Machine-learning estimates, not calculations

formula	method	remark	work of separation [J/m²]
Cu2GeTe3(010) [Imm2]/HfMo2(110) [Fd-3m] stack	ML-estimated r²SCAN+rVV10	-	2.89
CoPt(100) [P4/mmm]/Ba2ZnBi2(011) [Ibam] stack	ML-estimated r²SCAN+rVV10	this method failed a lab check: work of separation	2.3
Hf5Si3(0001) [P6_3/mcm]/Ti2AlN(0001) [P6_3/mmc] stack	ML-estimated r²SCAN+rVV10	-	4.49
Sc5Ge3(10-10) [P6_3/mcm]/CaSnO3(001) [Pnma] stack	ML-estimated r²SCAN+rVV10	this method failed a lab check: work of separation	3.65
SiO2(10-11) [P3_221]/Cu2ZnSiTe4(110) [I-42m] stack	ML-estimated r²SCAN+rVV10	-	1.66
Au(001) coating on Sr-terminated orthorhombic perovskite-structured SrSnO3(010)	ML-estimated r²SCAN+rVV10	this method failed a lab check: a work of adhesion's change between two substrates	0.96
V2GaC(0001) [P6_3/mmc]/Cu3Au(100) [Pm-3m] stack	ML-estimated r²SCAN+rVV10	-	4.4
Re(0001) [P6_3/mmc]/MgTi2O5(001) [Cmcm] stack	ML-estimated r²SCAN+rVV10	this method failed a lab check: work of separation	1.86
TiN(100) [Fm-3m]/Ag2GeS3(110) [Cmc2_1] stack	ML-estimated r²SCAN+rVV10	this method failed a lab check: work of separation	1.18
TaMoN(001) [P4/nmm]/NbAu2(10-11) [P6/mmm] stack	ML-estimated r²SCAN+rVV10	-	2.06
P-3m1 Ta2C(0001) on R-3c Al2O3(01-12)	ML-estimated r²SCAN+rVV10	this method failed a lab check: work of separation	2.32
Re(10-10) [P6_3/mmc]/Ta2Si(101) [I4/mcm] stack	ML-estimated r²SCAN+rVV10	-	5.13
MoSe2(0001) [P6_3/mmc]/CaPtF6(11-20) [R-3] stack	ML-estimated r²SCAN+rVV10	-	0.39
Pmmn RuB2(110) on Ibam Ti6Ge5(010)	ML-estimated r²SCAN+rVV10	-	3.37
Pt2B(10-10) [P6_3/mmc]/Pd4S(100) [P-42_1c] stack	ML-estimated r²SCAN+rVV10	-	3.56
Fm-3m Ag(110) on Pm-3m ScRh3(100)	ML-estimated r²SCAN+rVV10	-	3.14